Estimated by a model fitted to DFT

| Crystal | Symmetry | Case | Method | Remark | Result |
|---|---|---|---|---|---|
| 3C-SiC | - | Lu_i with charge +3 | estimated HSE06 | - | hopping barrier for long-range diffusion 2.81 eV |
| monoclinic HfO2 | P21/c | single Ni interstitial with a single Hf interstitial as its nearest neighbour | surrogate HSE06 | - | binding energy (positive if they attract) (Hf_i(+4) + Ni_i(+1) → Hf_i–Ni_i(+5)) -0.84 eV |
| c-Si | - | Ag_Si-C_Si pair | estimated HSE06 | shallow levels aren't counted | ε(+1/0) above the valence band maximum 0.11 eV |
| rutile GeO2 | - | interstitial Fe next to interstitial Li | ML-predicted HSE06 | - | binding energy of the neutral pair 0.37 eV |
| HfZrO4 | Pc | nearest-neighbour pair of the Y-on-Zr substitution and Zn on the Hf sublattice, an ordered alloy | ML-HSE06 | - | binding energy of the complex formed via Y_Zr(0) + Zn_Hf(+1) → Y_Zr–Zn_Hf(+1) 0.9 eV |
| α-GaN | - | nearest-neighbor pair of a Sc atom occupying a Ga site and a Ca atom occupying a Ga site | surrogate HSE06 | shallow levels aren't counted | transition level above valence band (0/-1) 0.52 eV |
| zinc-blende InP | - | Ga on P's site next to Sr on In's site | estimated HSE06 | - | neutral complex dissociation energy 1.23 eV |
| InGaZnO4 | P2/m | substitutional Zr on the Zn sublattice beside Se replacing an O atom, an ordered alloy | ML-predicted HSE06 | - | binding energy of the complex formed via Se_O(+2) + Zr_Zn(+2) → Se_O–Zr_Zn(+4) -1.07 eV |